Properties predicted by machine learning for possibly hypothetical materials (not calculations).

When P21/c La2Si2O7(011) on R-3m AgScO2(01-12) is calculated with ML-r2SCAN+rVV10 (remark: this method failed a lab check), the work of separation is 0.94 J/m².